Estimates from a network trained on simulations for possibly hypothetical materials (not first-principles results)

LiNiSn in F-43m, (110) surface by ML-RPBE -> adsorption energy of N by RPBE 0.3 eV
Ca₅Si₇ in #63, (110) surface by ML-r2SCAN meta-GGA -> adsorption energy of H by r2SCAN -0.5 eV
ordered Ni₃Si₀.₅Ge₀.₅ in #225, (111) surface by ML-r2SCAN meta-GGA -> adsorption energy of H2O by r2SCAN -0.6 eV
Ti₃Nb₂B₁₂Mo₄ in #156, (01-13) surface by ML-RPBE -> adsorption energy of H by RPBE -0.5 eV
Al4Si in I4/m, (101) surface by ML-r2SCAN meta-GGA -> adsorption energy of H by r2SCAN -0.1 eV
Ta₃Ga₂C in #213, (110) surface by ML-RPBE -> adsorption energy of N by RPBE -1.8 eV
MgSiAsP in #24, (121) surface by ML-RPBE -> adsorption energy of H by RPBE -0.1 eV
Y₃InO₆ in #58, (110) surface by ML-RPBE -> adsorption energy of O by RPBE 1.7 eV
La7Os4C9 in C2/m, (010) surface by ML-r2SCAN meta-GGA -> adsorption energy of O by r2SCAN -2.4 eV
ScHfAl₆ in #123, (102) surface by an ML model of the study of adsorption in HSE06+D4 (starting from r²SCAN's structures) -> adsorption energy of N by HSE06+D4 -1.7 eV
Co₉Zn₇Sb₈ in #225, (110) surface by ML-RPBE -> adsorption energy of S by RPBE -1.5 eV
La₄S₃ in #65, (010) surface by ML-r2SCAN meta-GGA -> adsorption energy of O by r2SCAN -3.1 eV
In₃PtSn₃ in #12, (20-1) surface by ML-r2SCAN meta-GGA -> adsorption energy of COOH by r2SCAN -0.4 eV
Ca₅Sc₃Ni₁₄Sb₂P₁₂ in #143, (02-21) surface by ML-r2SCAN meta-GGA -> adsorption energy of H by r2SCAN -0.5 eV
W₂N in #162, (11-21) surface by an ML model of the study of adsorption in HSE06+D4 (starting from r²SCAN's structures) -> adsorption energy of Cl by HSE06+D4 -2.2 eV
ScZr₂Pd₉ in #123, (001) surface by an ML model of the study of adsorption in HSE06+D4 (starting from r²SCAN+rVV10's structures) -> adsorption energy of CO by HSE06+D4 -1.8 eV